Machine-learning estimates, not calculations

At the ML-estimated HSE06 level, interstitial Fe next to interstitial N in theta-Al2O3 (C2/m) shows a binding energy of the complex formed via Fe_i(+2) + N_i(+1) → Fe_i–N_i(+3) of -0.42 eV.